At the ML-DFT-r2SCAN level, amorphous P46Ga25Si24In5 oxide (remark: a learned potential made the glass) shows a static relative permittivity of 5.42.
According to ML-DFT-r2SCAN, amorphous Al37Co37Si26 oxide (remark: a learned potential made the glass) has a static relative permittivity of 8.1.